Task: estimate the ML-r2SCAN result for the (01-18) surface of Fe3Hg2As2P14 [R3m].
Answer: IP 5.11 eV

Q: What does ML-r2SCAN give for the (100) surface of Sr2N3H [I41md]?
A: The IP is 2.52 eV.